Machine-learning estimates, not calculations

Within estimated DFT-HSE06, Fe on Hf's site next to interstitial N in monoclinic HfO2 (P21/c) is found to have a complex binding energy (positive if bound) for Fe_Hf (q = -2) + N_i (q = -3) → (Fe_Hf–N_i) (q = -5) of -1.03 eV.

The iron–scandium complex (Fe_i–Sc_In) in bixbyite indium(III) oxide (Ia-3, cubic) was studied in surrogate DFT-HSE06, where its complex binding energy (positive if bound) for Fermi energy at the conduction band edge equals 0.15 eV.